Values estimated by a neural network for real and hypothetical materials (not simulated directly)

With ML-r2SCAN, we obtain for AlF6HgNa2 [Pmc21, No. 26] a bulk modulus B of 57 GPa.

Calculations on BCu3K4O3S2 [P21/m, No. 11] with ML-r2SCAN+U yield an effective hole mass of 2.5 mₑ.

Calculations on the Ir(001)/ZrO2-terminated BaZrO3(001) interface with ML-r2SCAN+rVV10 with HSE06 band edges yield an E_c − E_F at the interface of 2.2 eV.

Calculations on single-layer HfSe2 supported on Tl(10-10) with ML-r2SCAN+rVV10 with HSE06 band edges (remark: this method failed a lab check) yield an E_c − E_F at the interface of 0.2 eV.

With ML-HSE06, we obtain for NdRbSe2 [R-3m, No. 166] an electronic dielectric constant of 4.9.

With ML-r2SCAN, we obtain for Cd in Rh at 400 K a free energy of grain boundary segregation of -0.6 eV.

Calculations on the junction between In0.625Al0.1875Ga0.1875As and In0.25Al0.375Ga0.375As0.25Sb0.75, (001) orientation, at the in-plane lattice constant of InP with ML-HSE06 with spin–orbit coupling (remark: this method failed a lab check) yield a valence band step from In0.25Al0.375Ga0.375As0.25Sb0.75 to In0.625Al0.1875Ga0.1875As of -0.7 eV.

With ML-r2SCAN+rVV10, we obtain for I4/mmm BaO2(001) on a P4/nmm LaOF(101) substrate (remark: this method failed a lab check) a W_sep of 0.7 J/m².